Estimates, from a fitted model

# ML-estimated fundamental gap [eV]
Gd2CrInO6: 3.12
Ba₂CsSiF₉: 9.42
Cs2HfTl3Cl9: 3.89
BeTe₀.₉₉P₀.₀₁: 2.77
RbNb₃W₂O₁₂: 1.94
In₂K₃I₉: 2.57
Ho3Al4CdInS13: 2.90
Ga₂FeS₂.₉₄Se₁.₀₆: 1.73
Cs₂Ag₀.₃Rb₀.₇BiCl₆: 2.77
Gd₀.₉Sm₀.₁ScO₃: 5.79
Ta₂Sm₄S₁₁: 1.38
CdY₆O₁₁: 4.80
Co₄Sc₆Sr₉O₂₄: 2.07
Tl₂BiPPb₄O₁₁: 2.49
Sn₂Zn₃Rb₂S₈: 2.81
NbFe₀.₉₉Co₀.₀₁Sb: 0.49
Cs₂Nb₃.₂Ta₀.₈O₁₁ (Pnna, No. 52): 3.52
KGaTe2O6: 4.12
CaCdI2Br2: 3.96
Na2WSe4: 1.86
Er₀.₆₆Tb₀.₃₄VO₄: 3.57
K2W2BaO8: 4.84
SrTe₀.₇Se₀.₃: 3.53
Li₂Zn₃Se₄O₁₂: 4.97